ML-r2SCAN meta-GGA gives amorphous In57Si29Zn14 oxide (remark: a learned potential made the glass) a static dielectric constant of 12.

ML-r2SCAN+U gives iron(II) chromate [No. 31] a hole mass of 5 m_e.

ML-r2SCAN+rVV10 gives the (110) surface plane of In$_4$Se$_2$S [No. 58] an ionization energy of 4.9 eV.

ML-r2SCAN meta-GGA gives Ba$_6$Si$_6$Ag$_2$PdW$_{10}$ [No. 123] an energy of formation of -0.2 eV/atom.

ML-r2SCAN+U gives Li$_2$FeAlO$_4$ [No. 7] a hole mass of 8 m_e.

ML-r2SCAN meta-GGA predicts that crystalline NbZrC2 on amorphous HfO2 (remark: a learned potential made the glass; this method failed a lab check) has an effective work function of 4.0 eV.

ML-r2SCAN+rVV10 gives non-crystalline Al$_{0.68}$Zr$_{0.2}$Hf$_{0.09}$La$_{0.03}$O$_{1.645}$ (remark: a learned potential made the glass) a formation energy of -3.4 eV/atom.

ML-r2SCAN meta-GGA gives the (120) surface plane of Pt$_3$Se [No. 51] an adsorption energy of CH3 by r2SCAN of 0.5 eV.

ML-r2SCAN+rVV10 with HSE06 band edges predicts that Ir(001) on BaF2(111) (fluorite structure) has an electron barrier of 4.2 eV.

ML-r2SCAN meta-GGA gives a film of Zr$_3$Co on Si(001) an interface energy of -0.8 J/m².

ML-r2SCAN+rVV10 predicts that a neutral Se vacancy in Bi2ZnSe4 [Fd-3m] (Se-rich) has a defect formation energy of 1.8 eV.

ML-r2SCANh gives In$_2$GaAlO$_6$ [No. 187] an energy of formation of -2.3 eV/atom.

ML-r2SCAN meta-GGA predicts that Sc$_2$Au$_4$ZnSb [No. 123] has an energy of formation of -0.6 eV/atom.

an ML model of the study of adsorption in HSE06 (starting from r2SCAN+rVV10's structures) predicts that the (100) surface of CoIrGa2 [Fmm2] has an adsorption energy of CO by HSE06 of -1.9 eV.

ML-r2SCAN meta-GGA predicts that CaPuMgRuO$_6$ [No. 14] has an electronic permittivity by r2SCAN of 7.1.

ML-r2SCAN meta-GGA gives Ga$_4$GeB$_2$As [No. 187] a predicted band gap of 0.0 eV.